Estimated by a model fitted to DFT

| formula | theory | remark | work of separation [J/m²] |
|---|---|---|---|
| LaScO3(001) with a NiAl(110) overlayer | estimated r²SCAN+rVV10 | this method failed a lab check: a work of adhesion's change between two substrates | 1.49 |
| W(110) on Ti2N(101) (anti-rutile structure) | estimated r²SCAN+rVV10 | this method has passed no lab check, and failed one on pairs that react | 3.72 |
| LaBr3(10-10) on an InF3(01-12) substrate | estimated r²SCAN+rVV10 | - | 0.51 |
| TaRu(110) on a FePt(101) substrate | estimated r²SCAN+rVV10 | - | 4.56 |
| InTaO4(010) with an Os(0001) overlayer | estimated r²SCAN+rVV10 | this method failed a lab check: a work of adhesion's change between two substrates | 1.86 |
| MgPd(110) on a PtSe2(0001) substrate | estimated r²SCAN+rVV10 | - | 1.24 |
| Ru4Si3(001) on a CaWO4(101) substrate | estimated r²SCAN+rVV10 | this method failed a lab check: work of separation | 0.9 |
| NbRu(101) on a LaPt2(110) substrate | estimated r²SCAN+rVV10 | - | 3.63 |
| LaYO3(110) on a 4H SiC(0001)A substrate | estimated r²SCAN+rVV10 | - | 2.92 |
| Si2CN4(100) on a CsHgF3(100) substrate | estimated r²SCAN+rVV10 | - | 1.88 |
| P42/nmc Nb4O5(201) on Fm-3m Co(111) | estimated r²SCAN+rVV10 | - | 2.67 |
| Al-ended LiAlO2(101) with a CuPd(110) overlayer | estimated r²SCAN+rVV10 | this method failed a lab check: a work of adhesion's change between two substrates | 1.41 |
| CuSe2(001) on a MgCN2(01-12) substrate | estimated r²SCAN+rVV10 | this method failed a lab check: work of separation | 0.41 |
| Hf3Te2(001) on a Hf2Si(101) substrate | estimated r²SCAN+rVV10 | - | 1.17 |
| Pnnm FeSe2(101) on F-43m TiNiSn(110) | estimated r²SCAN+rVV10 | - | 2.36 |
| Al(111) on a FePd(001) substrate | estimated r²SCAN+rVV10 | - | 3.73 |
| Ir(100) on a Gd3BiO3(100) substrate | estimated r²SCAN+rVV10 | this method failed a lab check: work of separation | 3.28 |
| SiS2(110) on a TiO2(112) [I41/amd] substrate | estimated r²SCAN+rVV10 | - | 0.22 |
| In2Si2O7(010) on a CeO2(111) substrate | estimated r²SCAN+rVV10 | - | 1.16 |
| ZrIr3(111) on a CaHI(001) substrate | estimated r²SCAN+rVV10 | this method failed a lab check: work of separation | 0.58 |
| CrO2(100) on a SrCO3(100) substrate | estimated r²SCAN+rVV10 | this method failed a lab check: work of separation | 1.07 |
| YSb(100) on a Ba2Nb5O9(001) substrate | estimated r²SCAN+rVV10 | - | 1.34 |
| K2PtS2(011) on a GaGeTe(0001) substrate | estimated r²SCAN+rVV10 | - | 0.27 |
| cubic La(100) on an YZn(111) substrate | estimated r²SCAN+rVV10 | - | 2.03 |